# Machine-learning estimates (not simulated directly)

1. BaZnPu2N4 (barium zinc plutonium nitride) (space group Cmcm): ML-r²SCAN energy of formation -1.15 eV per atom
2. CsTl3Cd6Te8 (cesium thallium cadmium telluride) (space group P-3m1), Cd on the Tl site (CdTl): ML-HSE (remark: further charges may be stable) transition level above valence band (0/-1) 0.95 eV
3. ordered Cd0.125Zn0.875S (space group F-43m), native S interstitial (S_i): ML-r2SCAN with HSE06 band edges (remark: further charges may be stable) transition level above valence band (+1/0) 0.59 eV
4. Pb(111) on W5Si3(101) (W5Si3 structure): ML-r2SCAN+rVV10 (remark: this method failed a lab check) work of separation 1.82 J/m²
5. Be5Cd6SnHg3Te15 (space group R3m), temperature: 300: ML-r2SCAN+rVV10 mean lattice thermal conductivity with one isotope of each element at 300 K by the Boltzmann equation in r2SCAN 1.14 W/(m K)
6. amorphous 75Ta2O5·25P2O5: ML-r2SCAN with HSE06's shift (remark: a learned potential made the glass; this method failed a lab check) estimated Tauc gap 4.72 eV
7. a-Ge21As27Te41Se11: ML-HSE (remark: a learned potential made the glass) estimated gap without tail states 1.47 eV
8. Si(111)–Ti2Ga3 interface, with segregated Zn: ML-r2SCAN with HSE06 band edges (remark: this method failed a lab check) electron barrier 0.45 eV